Estimates from a network trained on simulations (not first-principles results)

## In0.5Al0.5P/In0.5Al0.125Ga0.375As on AlAs0.5625Sb0.4375(001)
ML-HSE06 + spin-orbit coupling results
remark: this method failed a lab check
conduction band offset (In0.5Al0.125Ga0.375As relative to In0.5Al0.5P): -0.5 eV

## Au2HfAl in P6_3/mmc, no. 194
ML-r2SCAN results
predicted energy band gap: 0.0 eV

## KLi4AlO4 in P2_1/c, no. 14
ML-r2SCAN results
shear elastic modulus: 44 GPa

## monolayer arsenene on Pd(110)
ML-r2SCAN+rVV10 with HSE06 band edges results
remark: this method failed a lab check
n-type Schottky barrier height: 1.0 eV

## InRbSe in R-3m, (0001) surface
ML-r2SCAN results
adsorption energy E_ads of H at the r2SCAN level: 0.7 eV

## PtRu2As2 in I4/mmm, no. 139
ML-r2SCAN results
intrinsic resistivity at 300 K: 14 uOhm cm

## HgSiSe in R-3m, no. 166
ML-r2SCAN+rVV10 results
predicted energy band gap: 0.1 eV

## CaO2(001) on AlInAs2(001) [zincblende (100)]
ML-r2SCAN+rVV10 with HSE06 band edges results
valence band offset (CaO2 relative to AlInAs2): -1.9 eV

## ScOBr homobilayer
ML-r2SCAN+rVV10 results
remark: this method failed a lab check
W_sep: 0.21 J/m^2

## LaIn3 in Fm-3m, no. 225
ML-r2SCAN results
K0: 54 GPa

## La2Ag2Au3 in Cmcm, no. 63
ML-r2SCAN results
K0: 83 GPa

## CrCuP2S6 homobilayer
ML-r2SCAN+rVV10 results
remark: this method failed a lab check
W_sep: 0.27 J/m^2